{"compound": "La3Mg2Sc5Zn30", "space_group": "Pmmm", "method": "ML-r2SCAN meta-GGA", "G [GPa]": 45.5}
{"compound": "Hg2Be6Te3Se5", "space_group": "Cc", "method": "ML-HSE06 hybrid DFT", "estimated Eg [eV]": 2.45}
{"compound": "Ra2Ti6O11N2", "space_group": "Cm", "method": "ML-r2SCANh", "remark": "without LO-TO splitting", "highest Γ-point phonon frequency [1/cm]": 896}
{"compound": "K8Rh3O8", "space_group": "C2/m", "method": "ML-HSE06 hybrid DFT", "estimated Eg [eV]": 1.33}
{"compound": "In3Sn6Bi3P", "space_group": "Fmmm", "method": "ML-r2SCAN+rVV10", "enthalpy of formation [eV/atom]": 0.09}
{"compound": "AuOF", "space_group": "R-3", "system": "F_O", "method": "ML-DD-RSH-CAM", "remark": "further charges may be stable", "acceptor ionization energy (0/1-) [eV]": 4.48}
{"compound": "K3Tl3Bi2(111)", "space_group": "Cmcm", "method": "ML-r2SCAN+rVV10", "work function [eV]": 2.83}
{"compound": "ZnRh2O4", "space_group": "Fd-3m", "method": "ML-r2SCAN meta-GGA", "εs": 10.4}
{"compound": "amorphous 63.6ZnO·22.7SiO2·9.7P2O5·4Al2O3", "method": "ML-r2SCAN+rVV10", "remark": "a learned potential made the glass", "formation energy [eV/atom]": -2.27}
{"compound": "Sb (01-12)/ML phosphorene", "method": "ML-r2SCAN+rVV10 with HSE06 band edges", "remark": "this method failed a lab check", "n-type barrier height [eV]": 0.50}
{"compound": "ScHf6Ir7Ge7", "space_group": "P3", "system": "neutral V_Hf, Hf-rich", "method": "ML-r2SCAN meta-GGA", "defect formation energy [eV]": 4.01}
{"compound": "BaAg4In(20-23)", "space_group": "P6/mmm", "method": "ML-DFT (PBEsol)", "work function [eV]": 3.40}
{"compound": "Au7Sn3(10-1)", "space_group": "C2/m", "method": "ML-r2SCAN meta-GGA", "surface energy [J m-2]": 0.51}
{"compound": "K0.5Na0.5NbO3/BaSn0.5Ge0.5O3 interface, (001) orientation, at the in-plane lattice constant of NaTaO3", "method": "an ML model of a dielectric-dependent hybrid + spin-orbit coupling", "remark": "this method failed a lab check", "conduction-band edge of BaSn0.5Ge0.5O3 above that of K0.5Na0.5NbO3 [eV]": -1.01}
{"compound": "Hf (0001) on SiO2 (001) (α-cristobalite structure)", "method": "ML-r2SCAN+rVV10 with HSE06 band edges", "n-type barrier height [eV]": 2.70}
{"compound": "amorphous Ga46Zn18Se36", "method": "ML-r2SCAN+rVV10", "remark": "a learned potential made the glass", "Young modulus [GPa]": 58}
{"compound": "BaReOsB2", "space_group": "C2/m", "method": "ML-r2SCAN meta-GGA", "enthalpy of formation [eV/atom]": -0.15}
{"compound": "amorphous Si0.53Y0.42Ti0.05O1.462N0.218", "method": "an ML model of a learned potential", "density (d) [g/cm3]": 3.75}
{"compound": "Ba2V3S9", "space_group": "Cc", "method": "ML-HSE06, on the structure from r2SCAN+U", "electronic contribution to the relative permittivity at the HSE06 level": 6.03}
{"compound": "amorphous 74.2SiO2·25.8La2O3", "method": "ML-r2SCAN+rVV10", "remark": "a learned potential made the glass", "formation energy [eV/atom]": -3.35}
{"compound": "Pd (111) on TaB (111) (CrB structure)", "method": "ML-r2SCAN+rVV10", "remark": "this method failed a lab check", "work of interfacial separation per unit area [J m-2]": 4.68}
{"compound": "NbWCN", "space_group": "Pmm2", "method": "ML-r2SCAN meta-GGA", "bulk modulus [GPa]": 363}
{"compound": "Mg6Sc2Ni3Sn", "space_group": "P-31m", "method": "ML-r2SCAN meta-GGA", "electrical resistivity at 300 K [μΩ-cm]": 35.7}
{"compound": "P-6m2 WC(10-10) on Fm-3m PbPo(100)", "method": "ML-r2SCAN+rVV10 with HSE06 band edges", "remark": "this method failed a lab check", "n-type barrier height [eV]": -0.11}